Estimates for ideal, clean interfaces

When Ge (100)/ZnSe (100) is calculated with estimated r2SCAN+rVV10, the work of separation is 1.2 J/m². When PtSe₂ (0001)/VTc (111) is calculated with estimated r2SCAN+rVV10, the work of separation is 2.1 J/m². We ran estimated r2SCAN+rVV10 on Pm-3n W(110) on P63/mmc LiNbO2(0001) (remark: this method failed a lab check: work of separation) and found that its work of separation is 1.3 J/m². When P42/mnm SnO2(101) on I-42d CuBSe2(110) is calculated with estimated r2SCAN+rVV10, the work of separation is 1.2 J/m². We ran estimated r2SCAN+rVV10 on Pmmn Cu3Al(100) on P2/c InNbO4(110) (remark: this method failed a lab check: work of separation) and found that its work of separation is 1.4 J/m². We ran estimated r2SCAN+rVV10 on P-31c Ti3O(0001) on Fm-3m NiSi2(111) and found that its work of separation is 4 J/m². We ran estimated r2SCAN+rVV10 on Ni₃Si (100)/HfN (100) and found that its work of separation is 3.7 J/m². When Os (0001)/PtSi (011) is calculated with estimated r2SCAN+rVV10, the work of separation is 3.6 J/m². We ran estimated r2SCAN+rVV10 on P6/mmm SrAg5(0001) on P63/mmc Pm(0001) and found that its work of separation is 2.3 J/m². When LiTl (110)/NaO (101̄0) is calculated with estimated r2SCAN+rVV10 (remark: this method failed a lab check: work of separation), the work of separation is 1.3 J/m². We ran estimated r2SCAN+rVV10 on SrPd₂ (111)/SrCaGe (001) (remark: this method failed a lab check: work of separation) and found that its work of separation is 1.6 J/m². We ran estimated r2SCAN+rVV10 on Al (111)/K₃Sb (101̄0) (remark: this method failed a lab check: work of separation) and found that its work of separation is 0.5 J/m².